Surrogate-model predictions for materials that may not exist (not first-principles results):

Q: What does ML-r²SCAN give for YMg4 [I4/mmm]?
A: The plasma energy is 4.97 eV.

Q: What does ML-vdW-DF-cx give for zirconium indium carbide (Zr3In2C2) [R-3m]?
A: The estimated energy gap is 0.00 eV.

Task: estimate the ML-r²SCAN+rVV10 result for sodium lanthanum gallium telluride (Na2LaGaTe4) [C2/c].
Answer: mh* 0.76 m0

Task: estimate the ML-r²SCAN+rVV10 result for the Li–Ga exchange defect in lithium zinc gallium sulfide (LiZn2GaS4) [I-42m] (charge: 0).
Answer: ΔE for site exchange of a nearby atom pair 1.55 eV

Task: estimate the ML-r²SCAN+rVV10 result for Ag (110)/monolayer GaS.
Answer: unrelaxed W_sep 0.50 J/m2

Q: What does ML-r²SCAN+rVV10 give for amorphous (Al2O3)0.242(HfO2)0.472(SiO2)0.286 (remark: a learned potential made the glass)?
A: The density is 5.59 g/cm^3.

Task: estimate the ML-HSE06 result for CaScAlTiO6 [Pc].
Answer: estimated energy gap 4.92 eV

Q: What does ML-r²SCAN+rVV10 give for amorphous Ga2O3–Lu2O3 (66 mol% Ga2O3, 34 mol% Lu2O3) (remark: a learned potential made the glass)?
A: The density is 6.72 g/cm^3.

Q: What does ML-r²SCAN give for intermetallic LaAu3In [Pnma]?
A: The formation energy is -0.66 eV/atom.

Task: estimate the ML-r²SCAN with HSE06's shift result for amorphous TiO2–ZrO2 (57 mol% TiO2, 43 mol% ZrO2) (remark: a learned potential made the glass; this method failed a lab check).
Answer: estimated Tauc gap energy ET 4.17 eV

Task: estimate the ML-HSE06 result for Cs2HgCoCl6 [Fm-3m].
Answer: estimated energy gap 1.97 eV

Q: What does ML-r²SCAN give for Al2SeS2 (33-1) [Cc]?
A: The surface formation energy is 0.53 J/m2.

Task: estimate the ML-r²SCAN+rVV10 with HSE06 band edges result for Pca21 HfO2 (100) deposited on I-42d CuGaS2 (101).
Answer: valence band offset ΔEv (positive if lower in CuGaS2) -3.20 eV

Task: estimate the ML-r²SCAN+rVV10 result for AgZn3GaS5 [P1].
Answer: r2SCAN-BTE orientationally averaged lattice thermal conductivity at 300 K in the isotopically pure limit 4.5 W/m·K

Task: estimate the ML-r²SCAN result for C7H6CoN4 [C2/c] (remark: without LO-TO splitting).
Answer: highest Γ-point phonon frequency 3229 cm^-1

Q: What does ML-r²SCAN give for Ti with B in solid solution (550 K)?
A: The grain boundary segregation free energy is -0.40 eV.